Crystal  Symmetry  Theory  Remark  Result
WAg2Te4  I-42m  ML-r²SCAN  -  estimated band gap 0.70 eV
ZrZnK2Te3S  Cm  ML-r²SCAN+rVV10  -  shear modulus 16.4 GPa
Ba2CuPd3O6  Fmmm  ML-r²SCAN+rVV10  -  bulk modulus 103 GPa
CoSi2(111) contact to single-layer antimonene  -  ML-r²SCAN+rVV10  -  unrelaxed work of separation 0.79 J/m²
Cd2Bi3Gd3SO13  C2/m  ML-r²SCAN  -  energy of formation -2.13 eV/atom
ScTiCo4ZnGa  P4/mmm  ML-r²SCAN  -  bulk modulus 141 GPa
Fe(110)–Hf-ended SrHfO3(101) interface  -  ML-r²SCAN+rVV10  this method failed a lab check  work of separation 1.77 J/m²
AgCrHfS4  I212121  ML-r²SCAN  -  mean electron mass 0.58 m_e
TiN(100) contact to single-layer PtSe2  -  ML-r²SCAN+rVV10  -  unrelaxed work of separation 1.02 J/m²
MnHo6Se2  P-62m  ML-r²SCAN+rVV10  4f levels left out  estimated band gap 0.00 eV
tetragonal NiF2(110) on top of monoclinic LaTaO4(001)  -  ML-r²SCAN+rVV10 with HSE06 band edges  -  valence offset (film less substrate) -0.24 eV
ZnIr4Ti5  P4/mmm  ML-r²SCAN  -  shear modulus 83 GPa